## non-crystalline Co–Ta–Cu (64 at.% Co, 26 at.% Ta and 10 at.% Cu)
ML-r2SCAN results
remark: a learned potential made the glass
formation energy: 0.07 eV/atom

## amorphous In9Se53Te38
ML-r²SCAN+rVV10 results
remark: a learned potential made the glass
formation energy: -0.04 eV/atom

## amorphous Si22H58N20 at 2.098 g/cm³
ML-r²SCAN+rVV10 results
remark: a learned potential made the glass
formation energy: -0.42 eV/atom

## non-crystalline W–Ni (81 at.% W and 19 at.% Ni)
ML-r2SCAN results
remark: a learned potential made the glass
formation energy: 0.34 eV/atom

## Zr0.51Mg0.49Ox glass
ML-r²SCAN+rVV10 results
remark: a learned potential made the glass
formation energy: -3.36 eV/atom

## Ge–Si–Te–S glass (21 at.% Ge, 14 at.% Si, 54 at.% Te and 11 at.% S)
ML-r²SCAN+rVV10 results
remark: a learned potential made the glass
formation energy: -0.03 eV/atom

## ZnHfOx glass (Zn:Hf = 76:24)
ML-r²SCAN+rVV10 results
remark: a learned potential made the glass
formation energy: -2.21 eV/atom

## amorphous Al11Se54Te35
ML-r²SCAN+rVV10 results
remark: a learned potential made the glass
formation energy: -0.12 eV/atom

## Sb–Se glass (13 at.% Sb and 87 at.% Se)
ML-r²SCAN+rVV10 results
remark: a learned potential made the glass
formation energy: 0.03 eV/atom

## Zn0.33Ga0.29In0.23Ge0.15Ox glass
ML-r²SCAN+rVV10 results
remark: a learned potential made the glass
formation energy: -1.78 eV/atom

## Hf-La-Al-O-N glass (cation ratio Hf:La:Al = 73:20:7, N/(N+O) = 0.41)
ML-r²SCAN+rVV10 results
remark: a learned potential made the glass
formation energy: -2.86 eV/atom

## amorphous In73Sn20Ga7 oxide
ML-r²SCAN+rVV10 results
remark: a learned potential made the glass
formation energy: -1.79 eV/atom

## Ta-Ba-Y-O-N glass (cation ratio Ta:Ba:Y = 49:42:9, N/(N+O) = 0.5)
ML-r²SCAN+rVV10 results
remark: a learned potential made the glass
formation energy: -2.26 eV/atom

## Hf0.47Al0.31Zr0.14Si0.08Ox glass
ML-r²SCAN+rVV10 results
remark: a learned potential made the glass
formation energy: -3.51 eV/atom

## Cd–Ga–Te–Se glass (56 at.% Cd, 6 at.% Ga, 15 at.% Te and 23 at.% Se)
ML-r²SCAN+rVV10 results
remark: a learned potential made the glass
formation energy: -0.45 eV/atom

## non-crystalline Fe–Si–B (66 at.% Fe, 9 at.% Si and 25 at.% B)
ML-r2SCAN results
remark: a learned potential made the glass
formation energy: -0.04 eV/atom

## amorphous Si81N15C4 at 2.203 g/cm³
ML-r²SCAN+rVV10 results
remark: a learned potential made the glass
formation energy: 0.05 eV/atom

## Lu0.58Si0.23W0.19Ox glass
ML-r²SCAN+rVV10 results
remark: a learned potential made the glass
formation energy: -3.23 eV/atom

## amorphous Ti54Bi24Si10Ta12
ML-r2SCAN results
remark: a learned potential made the glass
formation energy: -0.11 eV/atom

## Hf-Mg-Si-O-N glass (cation ratio Hf:Mg:Si = 75:15:10, N/(N+O) = 0.07)
ML-r²SCAN+rVV10 results
remark: a learned potential made the glass
formation energy: -3.42 eV/atom

## amorphous Be44Si41Ca15 oxynitride with 23% N
ML-r²SCAN+rVV10 results
remark: a learned potential made the glass
formation energy: -2.59 eV/atom

## SiBNH glass (atomic ratio Si:B:N:H = 17:50:12:21, 2.345 g/cm3)
ML-r²SCAN+rVV10 results
remark: a learned potential made the glass
formation energy: -0.05 eV/atom

## silicon-boron-carbon glass (40 at.% Si, 51 at.% B and 9 at.% C, 2.139 g/cm3)
ML-r²SCAN+rVV10 results
remark: a learned potential made the glass
formation energy: 0.36 eV/atom

## GaZnOx glass (Ga:Zn = 90:10)
ML-r²SCAN+rVV10 results
remark: a learned potential made the glass
formation energy: -1.97 eV/atom

## Mn–B–P glass (56 at.% Mn, 33 at.% B and 11 at.% P)
ML-r2SCAN results
remark: a learned potential made the glass
formation energy: -0.12 eV/atom

## Ge–P–S glass (47 at.% Ge, 3 at.% P and 50 at.% S)
ML-r²SCAN+rVV10 results
remark: a learned potential made the glass
formation energy: -0.15 eV/atom

## Ta0.66Ba0.34Ox glass
ML-r²SCAN+rVV10 results
remark: a learned potential made the glass
formation energy: -3.19 eV/atom

## Ga–Te–S glass (18 at.% Ga, 41 at.% Te and 41 at.% S)
ML-r²SCAN+rVV10 results
remark: a learned potential made the glass
formation energy: -0.27 eV/atom

## amorphous In35S38Te27
ML-r²SCAN+rVV10 results
remark: a learned potential made the glass
formation energy: -0.44 eV/atom

## amorphous Zn46Ta36Mg9Ga9 oxide
ML-r²SCAN+rVV10 results
remark: a learned potential made the glass
formation energy: -2.43 eV/atom

## C–O glass (52 at.% C and 48 at.% O, 2.033 g/cm3)
ML-r²SCAN+rVV10 results
remark: a learned potential made the glass
formation energy: -0.98 eV/atom

## amorphous Nb80P20 oxynitride with 18% N
ML-r²SCAN+rVV10 results
remark: a learned potential made the glass
formation energy: -2.48 eV/atom